At the ML-r2SCAN meta-GGA level, cubic C1 Hf3 Mg1 (space group Pm-3m, No. 221) shows a plasma frequency of 3.1 eV. At the ML-r2SCAN meta-GGA level, rhombohedral Al34 In1 La5 Nb3 (space group R-3m, No. 166) shows a plasma frequency of 2.9 eV. At the ML-r2SCAN meta-GGA level, tetragonal B1 Ba1 Ir2 Si1 (space group I4mm, No. 107) shows a plasma frequency of 3.5 eV. According to ML-r2SCAN meta-GGA, monoclinic Cr4 Fe3 Ir16 Li1 Rh2 (space group C2/m, No. 12) has a plasma frequency of 2.8 eV. According to ML-r2SCAN meta-GGA, tetragonal Co1 Ir5 Pd9 Rh1 Ti4 (space group P-42m, No. 111) has a plasma frequency of 3.6 eV. At the ML-r2SCAN meta-GGA level, CaPd4CuSn2 (space group R-3m) shows a plasma frequency of 5.7 eV. At the ML-r2SCAN, from the Fermi surface level, orthorhombic Co1 In1 Mg1 (space group Pmmm, No. 47) shows a mean plasma frequency of 2.1 eV. According to ML-r2SCAN meta-GGA, La6P2S (space group P21/c) has a plasma frequency of 1.5 eV. At the ML-r2SCAN meta-GGA level, rhombohedral chromium (space group R-3m, No. 166) shows a plasma frequency of 2.5 eV. At the ML-r2SCAN meta-GGA level, hexagonal Fe8 Ge5 V4 Y2 (space group P-6m2, No. 187) shows a plasma frequency of 1.6 eV. At the ML-r2SCAN meta-GGA level, orthorhombic Ca1 Ga2 Ni1 Si1 (space group Cmcm, No. 63) shows a plasma frequency of 4.6 eV. At the ML-r2SCAN meta-GGA level, monoclinic As2 Hf6 S1 (space group C2/m, No. 12) shows a plasma frequency of 3.0 eV.